Surrogate-model predictions

Within ML-HSE, the V_Hf–V_Zr center in ordered Hf0.5Zr0.5O2 (space group No. 7) (ordered arrangement of the alloy atoms) (remark: shallow levels aren't counted) is found to have a transition level below conduction band (-3/-4) of 3.45 eV. Cu on Si's site next to interstitial F in alpha-quartz SiO2 (space group P3221) was studied in ML-HSE (remark: shallow levels aren't counted), where its transition level below conduction band (0/-1) equals 5.91 eV.